Estimates, from a fitted model

Columns: ML-estimated static dielectric constant; ML-estimated fusion temperature [kelvins]; ML-estimated band gap [eV]
Li3CrO3: 10.4, 1709, 3.0
Ba1.9Sr0.1InNbLa0.036O6.054: 30.4, 2230, 3.6
Sr6Ti4Mn2RuO20: 63, 1933, 1.6
ScNi2TaO6: 16.4, 2238, 3.2
Sr2Cu0.91Zn0.09WO6: 21.0, 1924, 2.5
Al0.4In0.6N: 10.7, 1931, 2.4
Ba3TmTa3O12: 27.5, 2015, 4.2
KGdO2: 12.6, 2126, 5.3
Na3BiO3: 10.3, 1008, 3.1
Ba2NiSi2O7: 8.8, 1987, 4.8
LiSm6Hf6GaO23: 20.2, 2169, 5.4
Ga2CoSi2O8: 6.9, 1588, 4.2
ZnAuO2: 13.8, 1402, 1.4
sodium aurate (NaAuO2) (Pna21, #33): 9.2, 1063, 1.8
RbLi2BO3 (P21/c, #14): 7.2, 1114, 5.9
RbLaP4O12: 6.9, 1224, 7.8
barium gadolinium tantalum oxide (Ba2GdTaO6): 38.5, 2614, 4.6
Ca2ZrMnO6 (P21/c, #14): 29.2, 2310, 2.2